# Learned estimates of DFT results for possibly hypothetical materials (not simulated directly)

At the ML-r2SCAN meta-GGA level, Ir6 Rh4 Si3 Y7 (Pm) shows a heat of formation of -1.00 eV per atom. According to ML-r²SCAN+rVV10 with HSE06 band edges, Se_i in S1 Se2 Zn3 (Cc) (defect formation energy minimized over growth conditions) (remark: further charges may be stable) has an energy of defect formation with the Fermi level at the gap centre of 2.74 eV.